Approximate values from a learned model for known or invented materials.

Crystal & Symmetry & Method & Formation energy per atom [eV per atom] \\
\hline
tetragonal CsAgPbSb2 & I4/m, #87 & ML-r²SCAN & -0.26 \\
Sr3NiIn2 & Cmmm & ML-r²SCAN & -0.27 \\
Ra2In8Se7S7 & P21/m & ML-r2SCAN+rVV10 & -1.04 \\
Zr2TiTe6 & C2/m & ML-r²SCAN & -0.98 \\
orthorhombic Li2InPbF6 & Pnma, #62 & ML-r²SCAN & -2.74 \\
tetragonal Sc2ZrIn5 & I4/mmm, #139 & ML-r²SCAN & -0.46 \\
rhombohedral Zn6In3NiRh2 & R-3m, #166 & ML-r²SCAN & -0.24 \\
rhombohedral SnSb2TeS & R3m, #160 & ML-r2SCANh & -0.20 \\
monoclinic Li4Ni3MnO8 & C2/m, #12 & ML-r2SCAN+U & -1.73 \\
trigonal Mg2Al4Ga5Co4Pd3 & P312, #149 & ML-r²SCAN & -0.41 \\
orthorhombic HfNb2Ru5B2 & Cmmm, #65 & ML-r²SCAN & -0.61 \\
triclinic ordered Mg2Hg1.75Zn0.25TeO3 & P1, #1 & ML-HSEsol & -1.50 \\